Estimates for ideal, clean interfaces

Calculations on bcc Na (110) covered by cubic FeNi3 (111) with estimated r²SCAN+rVV10 yield a work of separation W_sep of 1.6 J m-2.

With estimated r²SCAN+rVV10, we obtain for monoclinic ZrTe3 (10-1) covered by fcc Pd (110) a work of separation W_sep of 2.5 J m-2.